Properties predicted by machine learning for possibly hypothetical materials (not simulated directly)

We ran ML-r2SCAN + spin-orbit coupling on CaTlNaBr4 [Imma, orthorhombic] and found that its valence-band spin splitting Δ_v is 0.0 meV.